Estimated by a model fitted to DFT

Within surrogate hybrid DFT (HSE06), a W(Hf)-W(Hf) pair in ferroelectric orthorhombic hafnium dioxide is found to have a pairing energy (W(Hf)⁻ + W(Hf)⁰ ⇌ (W(Hf)-W(Hf))⁻, > 0 is attractive) of 0.34 eV.